Estimates, from a fitted model

Columns: ML-estimated energy gap [eV]; ML-estimated average atomic volume [Å^3]; ML-estimated melting temperature [kelvin]
Nd<sub>3</sub>Si<sub>2</sub>S<sub>7.8</sub>O<sub>0.2</sub>I | 2.9, 23.6, 1470
SiS<sub>1.2</sub>Se<sub>0.8</sub> [P-3m1] | 2.7, 26.1, 939
RbCr<sub>5</sub>Se<sub>0.54</sub>S<sub>7.46</sub> | 1.0, 18.69, 1579
I4 Mn1 O8 Sb6 | 2.2, 22.6, 855
Sr2TmVO6 | 2.7, 13.68, 2199
Li2 O12 Se4 Sr3 | 4.9, 15.29, 1095
Al<sub>0.9</sub>Mn<sub>0.1</sub>N | 5.1, 10.83, 2386
Ag1 Lu1 Te2 | 1.2, 28.7, 1355
Li1 Pb1 Sb3 Se6 | 0.9, 26.3, 883
I6 Na4 Pb1 | 3.1, 37.0, 750
Rb<sub>3</sub>Bi<sub>1.6</sub>Sb<sub>0.4</sub>Br<sub>9</sub> | 2.4, 37.2, 889
Ge1 Se4 Tm4 [Pa-3] | 0.8, 25.2, 2208
FeCoP<sub>0.96</sub>As<sub>0.04</sub>O<sub>5</sub> | 2.3, 10.94, 1375
InO6Ta0.04Sb0.96Sr2 | 4.0, 13.27, 2217
Be2F2FeKO3 | 2.9, 12.45, 1294
S1 Tl1 V1 [Pbca] | 0.62, 19.61, 1252
Cs<sub>0.8</sub>K<sub>0.2</sub>AlSn<sub>2</sub>S<sub>6</sub> | 2.8, 26.8, 1101
Cs2PbI5Cl | 1.7, 43.8, 761
O8 Se3 Ti1 | 3.6, 13.62, 819
Rb<sub>0.3</sub>In<sub>0.7</sub> | 0.41, 35.1, 735
RbAg2Sb | 0.8, 28.3, 923
Mn<sub>0.01</sub>Zn<sub>0.99</sub>Cl<sub>2</sub> | 6.2, 25.3, 651
Na1 Ta1 Te3 | 0.29, 29.7, 1094
Cr4 H2 O15 Si2 | 2.4, 12.66, 802